| Formula | Functional | Remark | Electron barrier from the first layer into the second [eV] |
|---|---|---|---|
| BiLuO3–lanthanum scandate heterointerface grown on LaInO3(001) | an ML model of a dielectric-dependent hybrid with spin–orbit coupling | this method failed a lab check | 1.58 |
| BiY0.5In0.5O3–Ba0.5Ca0.5Zr0.25Hf0.75O3 heterointerface grown on SrTiO3(001) | an ML model of a dielectric-dependent hybrid with spin–orbit coupling | this method failed a lab check | 0.79 |
| β-Ga1.5In0.5O3–β-In0.25Al0.75GaO3 heterointerface grown on β-Ga2O3(010) | an ML model of a dielectric-dependent hybrid with spin–orbit coupling | this method failed a lab check | 1.03 |
| lead metastannate–K0.5Ag0.5Ta0.5Sb0.5O3 heterointerface grown on La0.5Y0.5Sc0.5Lu0.5O3(001) | an ML model of a dielectric-dependent hybrid with spin–orbit coupling | this method failed a lab check | 0.86 |
| silver niobate–Sr0.5Ca0.5Sn0.25Ti0.75O3 heterointerface grown on Ba0.5Sr0.5Sn0.25Ge0.75O3(001) | an ML model of a dielectric-dependent hybrid with spin–orbit coupling | this method failed a lab check | 0.81 |
| Ca0.5Ba0.5HfO3–Pb0.5Sr0.5ZrO3 heterointerface grown on SrTiO3(001) | an ML model of a dielectric-dependent hybrid with spin–orbit coupling | this method failed a lab check | -0.57 |
| LaGaO3/PbTiO3 on SrHfO3(001) | an ML model of a dielectric-dependent hybrid with spin–orbit coupling | this method failed a lab check | -1.88 |
| Ba0.5Pb0.5HfO3/LaScO3 on BiIn0.25Y0.75O3(001) | an ML model of a dielectric-dependent hybrid with spin–orbit coupling | this method failed a lab check | 1.37 |